compound  space group  case  theory  remark  result
PtTiCl6  C2/m  -  ML-r²SCAN+rVV10 shifted to the HSE06 gap  -  refractive index at a wavelength of 589 nm 2.35
trigonal NaEuP2O7  P3m1, no. 156  -  ML-r²SCAN shifted to the HSE06 gap  -  estimated onset energy in excess of the band gap E_g 0.031 eV
Si0.75Ge0.25/Si0.5Ge0.5 on Ge(001)  -  -  ML-HSE06 + SOC  -  estimated band gap E_g of Si0.75Ge0.25 0.536 eV
orthorhombic LaRh2Zn4  Amm2, no. 38  -  ML-r2SCAN meta-GGA  -  interconnect figure of merit ρλ 17.0 ×10⁻¹⁶ Ω m²
cubic Y4W12Ga  Im-3m, no. 229  -  ML-r2SCAN meta-GGA  -  bare Drude plasma energy 3.10 eV
triclinic Zr2Bi6Ru3N4O28  P-1, no. 2  -  ML-r2SCAN meta-GGA  -  c_V(298 K) 0.343 J/g·K
orthorhombic Ba2VO3  Immm, no. 71  -  ML-r2SCAN meta-GGA  -  theoretical density 5.90 g cm⁻³
monoclinic barium divanadate  C2/m, no. 12  -  ML-r2SCAN meta-GGA  -  high-frequency edge of the phonon DOS 984 cm^-1
tetragonal ErGa18Pd4N2  P4/m, no. 83  -  ML-r2SCAN meta-GGA  -  imaginary part of the interband dielectric function at 2 eV 31.6
Si0.49Al0.42Ca0.09O1.3N0.27 glass  -  -  ML-r²SCAN+rVV10  a learned potential made the glass  mean coordination of the cations 4.34
orthorhombic TaPd6Cu5  Cmmm, no. 65  -  ML-r2SCAN meta-GGA  -  700–1350 nm absorption cross section per volume of a sphere in water in the small-particle limit 3.71 μm²/μm³
hexagonal VCuAg2Au8  P-6, no. 174  -  ML-r2SCAN meta-GGA  -  imaginary part of the interband dielectric function at 1.5 eV 27.9
Co46Ni20B34 glass (at.%)  -  -  ML-r2SCAN meta-GGA  a learned potential made the glass  average bond length 2.319 Å
trigonal Tb4Nd2Ti3Tc2O19  P-3m1, no. 164  temperature: 300 K  ML-r2SCAN meta-GGA  -  phonon thermal conductivity κ_ph in grains of size 100 nm 2.16 W/m-K
cubic CsBi2  Fd-3m, no. 227  -  ML-r²SCAN+rVV10  -  Ranganathan–Ostoja-Starzewski anisotropy index 0.31
triclinic Mn2Cr3Cd2P10O21  P-1, no. 2  -  ML-r²SCAN+U  -  energy of the lowest non-ferromagnetic order relative to the ferromagnetic state -26 meV per magnetic atom
cubic Ca6TaO8  Fm-3m, no. 225  temperature: 300 K  ML-r2SCAN meta-GGA  -  median group velocity v_g of the heat carriers 3.69 km s⁻¹
orthorhombic Ba2GaSbS5  Pnma, no. 62  -  ML-r²SCAN+rVV10  -  estimated SOC-corrected minimum direct gap 2.61 eV
monoclinic Rh2CuPd6  C2/m, no. 12  -  ML-r2SCAN meta-GGA  -  minimum unscreened plasma energy over polarizations 4.19 eV
monoclinic Cs2Ca2VO6  C2/m, no. 12  -  ML-r2SCAN meta-GGA  -  ΔE to next VB (same spin) 0.045 eV
orthorhombic Y2BiAlO7  Imma, no. 74  -  ML-r²SCAN shifted to the HSE06 gap  -  n(0) 2.06
cubic WMn2Be  Fm-3m, no. 225  -  ML-r2SCAN meta-GGA  -  700–1350 nm absorption cross section per volume of a sphere in water in the small-particle limit 3.87 μm²/μm³
trigonal K3Ga2CuF9  P-3m1, no. 164  -  ML-r2SCAN meta-GGA  -  magnetic polarization J 0.034 T
orthorhombic Mg2Pd6Ga  Immm, no. 71  -  ML-r2SCAN meta-GGA  -  700–1350 nm absorption cross section per volume of a sphere in water in the small-particle limit 4.97 μm²/μm³